Estimates, from a fitted model

# ML-estimated ΔH_f [eV per atom]; ML-estimated Debye temperature [K]; ML-estimated coefficient of linear thermal expansion [ppm/°C]
EuGe2: -0.62, 237, 16
IrSnMn3: -0.19, 326, 12
Li3Yb3Zr2Ga6: -0.51, 261, 16
AlY3Cl12: -2.44, 202, 22
Tl2Se3: -0.23, 125, 20
ZnSb2F12: -2.40, 267, 22
Ga3Pd: -0.41, 301, 16
RbLaCs2Cl6: -2.45, 147, 29